Predictions of a model fitted to DFT for possibly hypothetical materials (not calculations).

β-Al0.25In0.25Ga1.5O3/β-Al0.75In0.5Ga0.75O3 on β-Al0.5Ga1.5O3(001)
functional: an ML model of a dielectric-dependent hybrid + SOC
remark: this method failed a lab check
band offset VBM(first layer) − VBM(second layer): -0.1 eV

β-Al0.75In0.5Ga0.75O3/β-Al1.5Ga0.5O3 on β-Al0.5Ga1.5O3(010)
functional: an ML model of a dielectric-dependent hybrid + SOC
remark: this method failed a lab check
band offset VBM(first layer) − VBM(second layer): 0.2 eV